Machine-learning estimates, not calculations

Q: What does ML-estimated HSE06 give for the V_Zn defect in the first coordination shell of one Zn atom in place of a host O atom in wurtzite ZnO (remark: shallow levels aren't counted)?
A: The +2/0 thermodynamic level (from VBM) is 1.62 eV.